Source of all values: a machine-learned model estimating the named method's output, not calculations or measurements. Some random noise has been added.

The ML-HSE06 pair dissociation energy (energy needed to split the neutral pair into isolated neutral defects) for interstitial W directly beside a substitutional Co atom in silicon is 2.3 eV.
Entry for a defect pair in SiGe with Mg occupying one Si site next to a single Zr atom replacing Ge: ML-HSE06 pair binding energy (neutral charge states, negative if unbound) = 1.8 eV.
If you need the binding energy for the 1NN complex of interstitial Li with the W interstitial in SiGe (F-43m) (remark: all defects neutral), ML-HSE06 gives 1.0 eV.
ML-HSE06 | the Ru_Si substitutional defect adjacent to interstitial Na in SiGe | pair binding strength (energy by which the neutral pair lies below its separate neutral constituents) | 1.10 eV
The short answer is that the ML-HSE06 pair binding energy (neutral charge states, negative if unbound) for C on the Ge sublattice adjacent to the Pd-on-Si substitution in SiGe, ordered as zinc blende (the real alloy is random) is 1.0 eV.
Next is a defect pair in SiGe, ordered as zinc blende (the real alloy is random) with the Ni interstitial next to W on the Ge sublattice, where ML-HSE06 puts the neutral complex binding energy at 2.70 eV.
The entry for the Pt_Ge substitutional defect and a single Cu atom replacing Ge on neighbouring sites in Ge records the ML-HSE06 pair binding energy (energy of the isolated neutral defects minus that of the neutral pair) as about 0.1 eV.
In this work, the association energy (energy released on pairing, with all species neutral) for the 1NN complex of a substitutional Nb atom with an interstitial Au atom in Si (Fd-3m) at the ML-HSE06 level is about 3.5 eV.
Q: What is the ML-HSE06 pairing energy (isolated neutral defects minus neutral pair, positive if bound) for an extra Mn atom between lattice sites directly beside P substituting for Si in silicon? A: 0.50 eV.
Here the neutral-pair binding energy (positive when the pair is more stable than its separate neutral parts) for the nearest-neighbour pair of one Nb atom in an interstitial position and substitutional Al in Si is given by ML-HSE06 as 1.46 eV.
For one Hf atom in an interstitial position bound to a single N2V defect in Ge (Fd-3m) (remark: all defects neutral), the binding energy of the added interstitial expected from ML-HSE06 is about 5.16 eV.
[ML-HSE06] The interstitial-to-cluster binding energy for the Sb4V cluster in silicon with an interstitial Hf atom attached (remark: all defects neutral) is 1.2 eV.
Checked the ML-HSE06 cumulative binding energy for a vacancy decorated with three Zn on adjacent substitutional sites in silicon (remark: all defects neutral) and got 5.3 eV.
If you need the defect-pair binding energy (all species neutral, positive for attraction) for a single Fe atom replacing Ge with Bi on a host lattice site as its nearest neighbour in Ge (Fd-3m), ML-HSE06 gives about 1.49 eV.
